Properties predicted by machine learning for possibly hypothetical materials (not first-principles results)

Calculations on SnGe2F6 in Immm with ML-r²SCAN+rVV10 yield a hole effective mass of 2.08 m_0.